{"formula": "Ba2CePuP4", "sg": "P2/m", "xc": "ML-r2SCAN shifted to the HSE06 gap", "ideal PCE at 0.5 μm absorber thickness (direct transitions only) [%]": 20}
{"formula": "H2TeO3", "sg": "P212121", "xc": "ML-r2SCAN+rVV10 shifted to the HSE06 gap", "ideal PCE at 0.5 μm absorber thickness (direct transitions only) [%]": 0}
{"formula": "SrCuSF", "sg": "P4/nmm", "xc": "ML-r2SCAN+rVV10 shifted to the HSE06 gap", "ideal PCE at 0.5 μm absorber thickness (direct transitions only) [%]": 6}
{"formula": "Ag2V4O11", "sg": "C2/m", "xc": "ML-r2SCAN shifted to the HSE06 gap", "ideal PCE at 0.5 μm absorber thickness (direct transitions only) [%]": 16}
{"formula": "Cu4MnSi2O7", "sg": "C2", "xc": "ML-r2SCAN shifted to the HSE06 gap", "ideal PCE at 0.5 μm absorber thickness (direct transitions only) [%]": 7}
{"formula": "Cs2LaNpTe4", "sg": "P-3m1", "xc": "ML-r2SCAN+rVV10 shifted to the HSE06 gap", "ideal PCE at 0.5 μm absorber thickness (direct transitions only) [%]": 23}
{"formula": "LiMg3B3PbF18", "sg": "Pc", "xc": "ML-r2SCAN shifted to the HSE06 gap+SOC", "ideal PCE at 0.5 μm absorber thickness (direct transitions only) [%]": 0}
{"formula": "AuF2S4", "sg": "Imm2", "xc": "ML-r2SCAN shifted to the HSE06 gap", "ideal PCE at 0.5 μm absorber thickness (direct transitions only) [%]": 19}
{"formula": "Ag2ZnSiTe2Se2", "sg": "P21", "xc": "ML-r2SCAN+rVV10 shifted to the HSE06 gap", "ideal PCE at 0.5 μm absorber thickness (direct transitions only) [%]": 25}
{"formula": "KInAl2Cl8", "sg": "R-3", "xc": "ML-r2SCAN shifted to the HSE06 gap+SOC", "ideal PCE at 0.5 μm absorber thickness (direct transitions only) [%]": 0}
{"formula": "CaAlGeN3", "sg": "P21", "xc": "ML-r2SCAN shifted to the HSE06 gap+SOC", "ideal PCE at 0.5 μm absorber thickness (direct transitions only) [%]": 0}
{"formula": "BaZnIn2P2O2", "sg": "Cc", "xc": "ML-r2SCAN shifted to the HSE06 gap", "ideal PCE at 0.5 μm absorber thickness (direct transitions only) [%]": 22}
{"formula": "Sc2MnCuSiSnO6", "sg": "P-1", "xc": "ML-r2SCAN shifted to the HSE06 gap", "ideal PCE at 0.5 μm absorber thickness (direct transitions only) [%]": 11}
{"formula": "C15H10CdF6", "sg": "P2/c", "xc": "ML-r2SCAN+rVV10 shifted to the HSE06 gap", "ideal PCE at 0.5 μm absorber thickness (direct transitions only) [%]": 0}
{"formula": "CsMgGaF6", "sg": "P1", "xc": "ML-r2SCAN shifted to the HSE06 gap", "ideal PCE at 0.5 μm absorber thickness (direct transitions only) [%]": 0}
{"formula": "KCaP", "sg": "Pnma", "xc": "ML-r2SCAN+rVV10 shifted to the HSE06 gap", "ideal PCE at 0.5 μm absorber thickness (direct transitions only) [%]": 7}
{"formula": "C22H28Br6O9", "sg": "R3m", "xc": "ML-r2SCAN+rVV10 shifted to the HSE06 gap", "ideal PCE at 0.5 μm absorber thickness (direct transitions only) [%]": 0}
{"formula": "RbAgCoBr4", "sg": "I-4", "xc": "ML-r2SCAN+U+rVV10 shifted to the HSE06 gap", "ideal PCE at 0.5 μm absorber thickness (direct transitions only) [%]": 0}
{"formula": "B2H5N4I", "sg": "P21", "xc": "ML-r2SCAN+rVV10 shifted to the HSE06 gap", "ideal PCE at 0.5 μm absorber thickness (direct transitions only) [%]": 0}
{"formula": "C6H8N10O10", "sg": "P-1", "xc": "ML-r2SCAN+rVV10 shifted to the HSE06 gap", "ideal PCE at 0.5 μm absorber thickness (direct transitions only) [%]": 1}
{"formula": "H17C9IO5F", "sg": "P21", "xc": "ML-r2SCAN+rVV10 shifted to the HSE06 gap", "ideal PCE at 0.5 μm absorber thickness (direct transitions only) [%]": 0}
{"formula": "Rb4HNp3O12", "sg": "P21/c", "xc": "ML-r2SCAN shifted to the HSE06 gap", "ideal PCE at 0.5 μm absorber thickness (direct transitions only) [%]": 1}
{"formula": "K8OBr3Cl3", "sg": "R-3m", "xc": "ML-r2SCAN+rVV10 shifted to the HSE06 gap", "ideal PCE at 0.5 μm absorber thickness (direct transitions only) [%]": 1}
{"formula": "S18H14F2N2Si", "sg": "P-1", "xc": "ML-r2SCAN+rVV10 shifted to the HSE06 gap", "ideal PCE at 0.5 μm absorber thickness (direct transitions only) [%]": 1}
{"formula": "Ba2LaGaSe5", "sg": "P-1", "xc": "ML-r2SCAN+rVV10 shifted to the HSE06 gap", "ideal PCE at 0.5 μm absorber thickness (direct transitions only) [%]": 5}
{"formula": "Rb6CaMnTl4Br14", "sg": "C2/c", "xc": "ML-r2SCAN+rVV10 shifted to the HSE06 gap", "ideal PCE at 0.5 μm absorber thickness (direct transitions only) [%]": 0}
{"formula": "CeLaSr2O2Te2", "sg": "P4mm", "xc": "ML-r2SCAN shifted to the HSE06 gap", "ideal PCE at 0.5 μm absorber thickness (direct transitions only) [%]": 19}
{"formula": "Na2PSe2S", "sg": "C2/m", "xc": "ML-r2SCAN+rVV10 shifted to the HSE06 gap", "ideal PCE at 0.5 μm absorber thickness (direct transitions only) [%]": 2}
{"formula": "K2LiAlBi2", "sg": "Ibam", "xc": "ML-r2SCAN shifted to the HSE06 gap+SOC", "ideal PCE at 0.5 μm absorber thickness (direct transitions only) [%]": 20}
{"formula": "Nd2ZnS4", "sg": "P21/m", "xc": "ML-r2SCAN shifted to the HSE06 gap", "ideal PCE at 0.5 μm absorber thickness (direct transitions only) [%]": 8}
{"formula": "AcHIBr", "sg": "R3m", "xc": "ML-r2SCAN+rVV10 shifted to the HSE06 gap", "ideal PCE at 0.5 μm absorber thickness (direct transitions only) [%]": 0}
{"formula": "Sr2Ni3Fe8Sb2O22", "sg": "C2/m", "xc": "ML-r2SCAN+U shifted to the HSE06 gap", "ideal PCE at 0.5 μm absorber thickness (direct transitions only) [%]": 3}